K₂W₄S₁₃ (potassium tungsten sulfide) (space group C2/m) by ML-r2SCAN shifted to the HSE06 gap → RI (long-wavelength limit) 2.66
NaK₂PaSe₄ (sodium potassium protactinium selenide) (space group P2/m) by ML-r2SCAN shifted to the HSE06 gap+SOC → RI (long-wavelength limit) 2.25
ZnCoGaO₄ (zinc cobalt gallium oxide) (space group P1̄) by ML-r2SCAN+U shifted to the HSE06 gap → RI (long-wavelength limit) 2.09
SrAgScS3 (space group Pnma) by ML-r2SCAN shifted to the HSE06 gap → RI (long-wavelength limit) 2.52
ordered Ca₃Sb₁.₅P₂.₅ (space group P1̄) by ML-r2SCAN+rVV10 shifted to the HSE06 gap → RI (long-wavelength limit) 3.31
RbLiThS₃ (rubidium lithium thorium sulfide) (space group Cmcm) by ML-r2SCAN+rVV10 shifted to the HSE06 gap → RI (long-wavelength limit) 2.13
Mn4Cr5Fe7O26 (space group P21) by ML-r2SCAN+U shifted to the HSE06 gap → RI (long-wavelength limit) 2.39
F₁₅H₂₃AsO (space group C2) by ML-r2SCAN+rVV10 shifted to the HSE06 gap → RI (long-wavelength limit) 1.370
C₁₁H₁₆N₂O₂SnW (space group P1̄) by ML-r2SCAN+rVV10 shifted to the HSE06 gap → RI (long-wavelength limit) 1.93
Br₁₂H₃₀O₃FeN₆ (space group R3̄) by ML-r2SCAN+rVV10 shifted to the HSE06 gap → RI (long-wavelength limit) 1.72
Ge14H13Cl2NO2S (space group P-1) by ML-r2SCAN+rVV10 shifted to the HSE06 gap → RI (long-wavelength limit) 2.43
Li2BaPa2O7 (space group I4/mmm) by ML-r2SCAN shifted to the HSE06 gap+SOC → RI (long-wavelength limit) 1.94